# Approximate values from a learned model for materials that may not exist

At the ML-r2SCAN+rVV10 level, melt-quenched amorphous Na-Se-S (33 at.% Se and 18 at.% S, balance Na) (remark: a learned potential made the glass) shows a formation energy of -0.80 eV/atom.

At the ML-r2SCAN+rVV10 level, melt-quenched amorphous silicon calcium boron oxide (Ca/(Si+Ca+B) = 0.23, B/(Si+Ca+B) = 0.14) (remark: a learned potential made the glass) shows a formation energy of -3.01 eV/atom.

At the ML-r2SCAN+rVV10 level, melt-quenched amorphous Te-Ba-Se (19 at.% Ba and 7 at.% Se, balance Te) (remark: a learned potential made the glass) shows a formation energy of -0.41 eV/atom.

At the ML-r2SCAN+rVV10 level, melt-quenched amorphous silicon hafnium oxide (Si<sub>0.5</sub>Hf<sub>0.5</sub>O<sub>2</sub>) (remark: a learned potential made the glass) shows a formation energy of -3.30 eV/atom.

At the ML-r2SCAN+rVV10 level, melt-quenched amorphous silicon aluminum indium oxide (Al/(Si+Al+In) = 0.2, In/(Si+Al+In) = 0.06) (remark: a learned potential made the glass) shows a formation energy of -2.91 eV/atom.

At the ML-r2SCAN+rVV10 level, amorphous Fe61Nb39 oxide (remark: a learned potential made the glass) shows a formation energy of -2.47 eV/atom.

According to ML-DFT-r2SCAN, a-Fe-Co-B-Ti (6 at.% Co, 4 at.% B and 2 at.% Ti, balance Fe) (remark: a learned potential made the glass) has a formation energy of 0.09 eV/atom.

According to ML-r2SCAN+rVV10, melt-quenched amorphous C:H (27 at.% H, mass density 2.360 g cm⁻³) (remark: a learned potential made the glass) has a formation energy of 0.34 eV/atom.

According to ML-r2SCAN+rVV10, melt-quenched amorphous titanium yttrium hafnium oxide (Ti<sub>0.81</sub>Y<sub>0.12</sub>Hf<sub>0.07</sub>O<sub>1.94</sub>) (remark: a learned potential made the glass) has a formation energy of -3.43 eV/atom.

At the ML-r2SCAN+rVV10 level, melt-quenched amorphous hafnium aluminum silicon oxide (Al/(Hf+Al+Si) = 0.32, Si/(Hf+Al+Si) = 0.31) (remark: a learned potential made the glass) shows a formation energy of -3.31 eV/atom.

According to ML-r2SCAN+rVV10, melt-quenched amorphous C-N-B (5 at.% N and 3 at.% B, balance C, mass density 3.338 g cm⁻³) (remark: a learned potential made the glass) has a formation energy of 0.55 eV/atom.

At the ML-r2SCAN+rVV10 level, melt-quenched amorphous indium titanium silicon oxide (In<sub>0.87</sub>Ti<sub>0.09</sub>Si<sub>0.04</sub>O<sub>1.565</sub>) (remark: a learned potential made the glass) shows a formation energy of -1.99 eV/atom.

According to ML-r2SCAN+rVV10, melt-quenched amorphous lead barium aluminum titanium oxide (Ba/(Pb+Ba+Al+Ti) = 0.17, Al/(Pb+Ba+Al+Ti) = 0.09, Ti/(Pb+Ba+Al+Ti) = 0.05) (remark: a learned potential made the glass) has a formation energy of -1.82 eV/atom.

At the ML-r2SCAN+rVV10 level, melt-quenched amorphous Se-Ba (14 at.% Ba, balance Se) (remark: a learned potential made the glass) shows a formation energy of -0.28 eV/atom.

At the ML-r2SCAN+rVV10 level, melt-quenched amorphous boron silicon yttrium oxide (Si/(B+Si+Y) = 0.39, Y/(B+Si+Y) = 0.1) (remark: a learned potential made the glass) shows a formation energy of -2.84 eV/atom.

At the ML-r2SCAN+rVV10 level, melt-quenched amorphous WAlON (20.7 at.% W, 15 at.% Al, 23.1 at.% O and 41.1 at.% N) (remark: a learned potential made the glass) shows a formation energy of -1.51 eV/atom.